# Surrogate-model predictions for possibly hypothetical materials

Sn2AsO6 [P42/mnm] / ML-r²SCAN+U / reflectance (633 nm): 12.8 %